Estimates for ideal, clean interfaces

Crystal, Method, Remark, Work of separation [J/m²]
Co (100) [Fm-3m]/BaMoO3 (110) [Pm-3m] junction, ML-r2SCAN+rVV10, -, 1.68
Tl(0001) on Li-ended LiAlO2(101) (γ-LiAlO2 structure), ML-r2SCAN+rVV10, this method failed a lab check: a work of adhesion's change between two substrates, 0.37
Cr (100) [Im-3m]/LiF (100) [Fm-3m] junction, ML-r2SCAN+rVV10, this method failed a lab check: work of separation, 0.77
Cu (100) [Fm-3m]/Ag2F (01-11) [P-3m1] junction, ML-r2SCAN+rVV10, -, 2.04
Pna21 ZnGeN2(010) on P21/m HfS3(001), ML-r2SCAN+rVV10, -, 0.35
Nb(110) on Ti-ended TiB2(0001) (aluminium diboride structure), ML-r2SCAN+rVV10, "this method has passed no lab check, and failed one on pairs that react", 4.91
Mo3Ge (100) [Pm-3n]/SmRh (100) [Pm-3m] junction, ML-r2SCAN+rVV10, -, 4.91
MoP (10-11) [P-6m2]/TaS2 (0001) [P63/mmc] junction, ML-r2SCAN+rVV10, -, 1.75
GaN (11−20) with a V (110) overlayer, ML-r2SCAN+rVV10, this method failed its lab check, 3.43
Co (10-10) [P63/mmc]/LaSeF (10-10) [P63/mmc] junction, ML-r2SCAN+rVV10, this method failed a lab check: work of separation, 0.74
Zr5Al3C (0001) [P63/mcm]/Xe (111) [Fm-3m] junction, ML-r2SCAN+rVV10, this method failed a lab check: work of separation, 0.27
ZrSi2 (010) [Cmcm]/RbAlF4 (100) [P4/mbm] junction, ML-r2SCAN+rVV10, this method failed a lab check: work of separation, 0.83
Pnma ThS2(001) on P-3m1 BaMg2Sb2(0001), ML-r2SCAN+rVV10, -, 0.9
Na (111) [Im-3m]/LaAlO3 (10-11) [R-3c] junction, ML-r2SCAN+rVV10, this method failed a lab check: work of separation, 0.81
Ge2Sb2Te5 (0001) [P-3m1]/InN (0001)B [P63mc] junction, ML-r2SCAN+rVV10, -, 0.62
P-3m1 Ni2In3(10-10) on R-3c CaCO3(0001), ML-r2SCAN+rVV10, this method failed a lab check: work of separation, 0.62
Pnma Cs2S(100) on Pnma BeAl2O4(101), ML-r2SCAN+rVV10, -, 1.09
HfMo2 (100) [Fd-3m]/Ni3Sn4 (20-1) [C2/m] junction, ML-r2SCAN+rVV10, -, 3.8
SnS2 (0001) [P-3m1]/Bi2Se3 (0001) [R-3m] junction, ML-r2SCAN+rVV10, -, 0.21
PtSn (10-10) [P63/mmc]/Ir (100) [Fm-3m] junction, ML-r2SCAN+rVV10, -, 3.34
TaMoN (001) [P4/nmm]/AgAlTe2 (110) [I-42d] junction, ML-r2SCAN+rVV10, this method failed a lab check: work of separation, 0.86
P212121 BaSiO3(001) on I-42m Cu2CdGeTe4(110), ML-r2SCAN+rVV10, -, 0.41
Fd-3m HfMo2(110) on Fm-3m Cs2ZrCl6(110), ML-r2SCAN+rVV10, this method failed a lab check: work of separation, 0.92
Cmce Ga(111) on R-3m KBiS2(10-14), ML-r2SCAN+rVV10, this method failed a lab check: work of separation, 0.81